Neural-network predictions for real and hypothetical materials.

When K$_3$NaGd$_4$Ge$_4$ (space group P$\bar{6}$2m) is calculated with ML-r2SCAN meta-GGA, the bulk modulus is 31.8 GPa.
When KRbNb$_2$O$_6$ (space group Cc) is calculated with ML-r2SCAN meta-GGA, the electron effective mass is 0.85 electron masses.